## Rb3ScBi2 (Ibam)
ML-r2SCAN+rVV10 results
elastic constant C12: 11 GPa

## YRh in contact with GaN(0001)
ML-r2SCAN with HSE06 band edges results
remark: this method failed a lab check
p-type Schottky barrier: 2.43 eV

## TbTm₂H₂O₃F (P2₁, #4), temp. 300 K
ML-r²SCAN results
heat-capacity-weighted relative anharmonic linewidth (% of phonon frequency): 2.26

## K4ICl3 (Cmmm)
ML-r2SCAN+rVV10 shifted to the HSE06 gap results
Δn(λ → ∞): 0.0020

## Sc₂Se₃ (scandium sesquiselenide) (Pnma, #62), Cr_{Sc} defect, in the growth limit that most favours this defect
ML-r2SCAN with HSE06 band edges results
remark: further charges may be stable
charge-state +2 formation energy (E_F at the VB maximum): 0.98 eV

## Zn2NiWO6 (Fm-3m)
ML-r2SCAN+U shifted to the HSE06 gap results
coefficient of direct absorption for 589 nm light: 0.0 per μm

## Mg₂TlCrF₈ (Cmmm, #65)
ML-r2SCAN+U shifted to the HSE06 gap results
index of refraction n for 589 nm light: 1.56

## Na₃SbO₄ (trisodium antimonate) (P2/c, #13)
ML-HSE06 results
estimated E_g (direct): 4.25 eV